Rough figures, taken from calculations and perturbed at random.

The CBO (Si$_{0.5}$Ge$_{0.5}$ relative to Si) that approximate HSE06 assigns to the Si$_{0.5}$Ge$_{0.5}$/Si(001) heterointerface (remark: the alloy is an ordered stand-in) is 0.03 eV.
The entry for the interface of AlAs grown on (001) GaAs records the approximate HSE06 CBO (AlAs relative to GaAs) as about 0.38 eV.
The predicted CBO (Ge relative to Si) for the interface of Ge on Si(110), using approximate HSE06, is -0.07 eV.
Note that the approximate HSE06 CBO (In$_{0.5}$Ga$_{0.5}$P relative to GaAs) for the interface of In$_{0.5}$Ga$_{0.5}$P grown on (001) GaAs is about 0.1 eV.
In this work, the CBO (Si$_{0.5}$Ge$_{0.5}$ relative to Si) for the Si$_{0.5}$Ge$_{0.5}$/Si(110) heterointerface (remark: the alloy is an ordered stand-in) at the approximate HSE06 level is -0.09 eV.
